Estimates from a network trained on simulations (not simulated directly)

Task: estimate the ML-r2SCAN+rVV10 result for Rb4AuICl2 (P2/m).
Answer: estimated band gap 3.61 eV

Task: estimate the ML-r2SCAN+rVV10 result for a NbTe2(20-1) (C2/m)/SrF2(111) (Fm-3m) stack (remark: this method failed a lab check).
Answer: work of separation 0.27 J/m²

Q: What does ML-r2SCAN with HSE06's shift give for amorphous Ni84Hf16 oxynitride with 19% N (remark: a learned potential made the glass; this method failed a lab check)?
A: The estimated Tauc gap is 3.45 eV.

Task: estimate the ML model of the study of a defect (r2SCAN+rVV10, against HSE06's band edges) result for aluminum at the zinc position (Al_Zn) in Cd7ZnTe8 (cadmium zinc telluride) (No. 216) (remark: further charges may be stable).
Answer: defect's formation energy in mid-gap, under the growth that favours it -0.16 eV

Q: What does ML-DFT-HSE06 give for silicon at the antimony position (Si_Sb) in CdClS2Sb (No. 62) (remark: further charges may be stable)?
A: The transition level above valence band (0/-1) is 1.27 eV.

Q: What does ML-DFT-r2SCAN give for the neutral oxygen vacancy (V_O) in O14Si4SrTa2 (No. 7) (O-rich chemical potentials)?
A: The formation energy is 5.55 eV.

Task: estimate the ML-r2SCAN+rVV10 result for BL AsTe (remark: this method failed a lab check).
Answer: work of separation 0.346 J/m²

Q: What does ML-DD-RSH-CAM give for the oxygen vacancy (Vac_O) in CaF2O8Sr3V2 (No. 147) (remark: further charges may be stable)?
A: The transition level above valence band (0/-1) is 6.61 eV.